Estimates, from a fitted model

# ML-estimated low-frequency dielectric constant
monoclinic Sc₂MnNiS₆ (P2₁/c, no. 14) | 18
BaSr2NiSi2O8 | 10
Na₂H₁₆SeO₁₂ | 5.2
CIF | 5.1
Rb2TeO4 | 7.1
Ba2NbIn0.99Tb0.01La0.036O6.05 | 30
CaY₂S₄ | 14
CsTaS₃ | 30